Calculated results with some random noise added

Task: estimate the approximate HSE06 hybrid DFT result for the Al_{Si}–Ti_{Hf} complex in HfSiO₄ (space group I4₁/amd, tetragonal).
Answer: E_bind (Al_{Si} (q = -1) + Ti_{Hf} (q = -2) ⇌ (Al_{Si}–Ti_{Hf}) (q = -3), energy released on pairing) -0.59 eV

Task: estimate the approximate HSE06 hybrid DFT result for Cl on O's site next to Sr on Zr's site in monoclinic ZrO2 (space group P21/c) (remark: the host may rearrange around Cl_O(+3); the host may rearrange around Sr_Zr(+2)).
Answer: E_bind (Fermi level at the host's own trapped hole's level, energy released on pairing) 0.72 eV

Task: estimate the approximate HSE06 hybrid DFT result for the Ca_{Hf}–W_{Hf} complex in monoclinic HfO₂ (space group P2₁/c, monoclinic) (remark: some electrons of W_Hf(-3) may be the host's own).
Answer: E_bind (Fermi level at the conduction band minimum, energy released on pairing) -0.62 eV

Task: estimate the approximate HSE06 hybrid DFT result for the F_{S}–N_{S} complex in molybdenite (MoS₂) (space group P6₃/mmc, hexagonal).
Answer: E_bind (F_{S} (q = +1) + N_{S} (q = -1) ⇌ (F_{S}–N_{S}) (q = 0), energy released on pairing) 0.91 eV

Q: What does approximate HSE06 hybrid DFT give for the Ge_{Si}–Mg_{Si} complex in β-Si₃N₄ (remark: the host may rearrange around Ge_Si–Mg_Si(+1))?
A: The E_bind (Ge_{Si} (q = 0) + Mg_{Si} (q = 0) + h⁺ ⇌ (Ge_{Si}–Mg_{Si}) (q = +1), energy released on pairing) is 0.34 eV.

Q: What does approximate HSE06 hybrid DFT give for the V_{Zn}–Hᵢ complex in sphalerite (ZnS)?
A: The E_bind (neutral pair from neutral constituents, energy released on pairing) is 3.71 eV.

Task: estimate the approximate HSE06 hybrid DFT result for F on O's site next to a vacancy of O in hexagonal La2O3 (space group P-3m1) (remark: a level of F_O(0) may be missing).
Answer: E_bind (neutral pair from neutral constituents, energy released on pairing) -0.3 eV

Q: What does approximate HSE06 hybrid DFT give for the N_{O}–V_{Sn} complex in alpha-SnO?
A: The E_bind (N_{O} (q = -1) + V_{Sn} (q = -2) ⇌ (N_{O}–V_{Sn}) (q = -3), energy released on pairing) is -0.77 eV.

Q: What does approximate HSE06 hybrid DFT give for the B_{Si}–N_{Si} complex in Si?
A: The E_bind (neutral pair from neutral constituents, energy released on pairing) is 1.08 eV.

Q: What does approximate HSE06 hybrid DFT give for the Sn_{Ge}–Fᵢ complex in zinc-blende SiGe (space group F-43m, cubic) (ordered alloy) (remark: Sn_Ge(0) can rearrange into a lower defect; F_i(+1) can rearrange into a lower defect; F_i can rearrange into a lower defect)?
A: The E_bind (Fermi level at the valence band maximum, energy released on pairing) is 0.25 eV.

Q: What does approximate HSE06 hybrid DFT give for Ga on Mg's site next to Li on Mg's site in MgO (space group Fm-3m)?
A: The E_bind (Ga_{Mg} (q = +1) + Li_{Mg} (q = 0) ⇌ (Ga_{Mg}–Li_{Mg}) (q = +1), energy released on pairing) is -0.05 eV.

Q: What does approximate HSE06 hybrid DFT give for the P_{Si}–P_{Si} complex in Si₂N₂O (space group Cmc2₁, orthorhombic)?
A: The E_bind (P_{Si} (q = -1) + P_{Si} (q = -1) ⇌ (P_{Si}–P_{Si}) (q = -2), energy released on pairing) is 0.45 eV.

Task: estimate the approximate HSE06 hybrid DFT result for the Sc_{Hf}–V_{O} complex in hafnium zirconium oxide (HfZrO₄) (space group Pc, monoclinic) (ordered alloy).
Answer: E_bind (Sc_{Hf} (q = -1) + V_{O} (q = +1) ⇌ (Sc_{Hf}–V_{O}) (q = 0), energy released on pairing) 0.58 eV

Task: estimate the approximate HSE06 hybrid DFT result for the B_{Si}–Zr_{Si} complex in α-quartz SiO₂.
Answer: E_bind (B_{Si} (q = 0) + Zr_{Si} (q = 0) ⇌ (B_{Si}–Zr_{Si}) (q = 0), energy released on pairing) 0.45 eV

Task: estimate the approximate HSE06 hybrid DFT result for the C_{O}–Ge_{Ga} complex in beta-Ga₂O₃ (space group C2/m, monoclinic) (remark: the host may rearrange around C_O–Ge_Ga(+7); C_O–Ge_Ga(+7) may not be converged; C_O(+5) may not be converged).
Answer: E_bind (Fermi level at the host's own trapped hole's level, energy released on pairing) -0.5 eV

Task: estimate the approximate HSE06 hybrid DFT result for B on Al's site next to Li on Al's site in wurtzite AlN (space group P63mc).
Answer: E_bind (B_{Al} (q = 0) + Li_{Al} (q = -1) ⇌ (B_{Al}–Li_{Al}) (q = -1), energy released on pairing) 0.01 eV

Q: What does approximate HSE06 hybrid DFT give for the O_{S}–Re_{W} complex in 2H-WS₂ (space group P6₃/mmc, hexagonal) (remark: the donor level of Re_W is probably too deep)?
A: The E_bind (Fermi level at the conduction band minimum, energy released on pairing) is -0.66 eV.

Q: What does approximate HSE06 hybrid DFT give for F on O's site next to Ga on In's site in bixbyite In2O3 (space group Ia-3)?
A: The E_bind (neutral pair from neutral constituents, energy released on pairing) is 0.67 eV.

Q: What does approximate HSE06 hybrid DFT give for O on C's site next to Ti on Si's site in 4H-SiC (space group P63mc)?
A: The E_bind (Fermi level in the middle of the gap, energy released on pairing) is 1.02 eV.

Q: What does approximate HSE06 hybrid DFT give for the Si_{Y}–V_{Y} complex in C-type Y₂O₃ (remark: the host may rearrange around Si_Y–v_Y(0))?
A: The E_bind (neutral pair from neutral constituents, energy released on pairing) is 4.28 eV.

Q: What does approximate HSE06 hybrid DFT give for the N_{O}–Zn_{Cu} complex in cuprite Cu₂O?
A: The E_bind (N_{O} (q = -1) + Zn_{Cu} (q = +1) ⇌ (N_{O}–Zn_{Cu}) (q = 0), energy released on pairing) is 0.91 eV.

Q: What does approximate HSE06 hybrid DFT give for the V_{Sr}–V_{Sr} complex in tetragonal TiSrO₃ (space group I4/mcm, tetragonal) (remark: sensitive to the host's soft mode; the perfect host can distort, which the reference lacks; v_Sr–v_Sr(-4) may not be converged)?
A: The E_bind (Fermi level at the conduction band minimum, energy released on pairing) is -0.27 eV.

Task: estimate the approximate HSE06 hybrid DFT result for the Sn_{Ga}–Hᵢ complex in gallium arsenide (GaAs).
Answer: E_bind (Sn_{Ga} (q = +1) + Hᵢ (q = -1) ⇌ (Sn_{Ga}–Hᵢ) (q = 0), energy released on pairing) 0.5 eV

Task: estimate the approximate HSE06 hybrid DFT result for the Li_{Ga}–Li_{Ga} complex in gallium nitride (GaN) (remark: Li_Ga–Li_Ga(-4) may not be converged).
Answer: E_bind (Li_{Ga} (q = -2) + Li_{Ga} (q = -2) ⇌ (Li_{Ga}–Li_{Ga}) (q = -4), energy released on pairing) -1.67 eV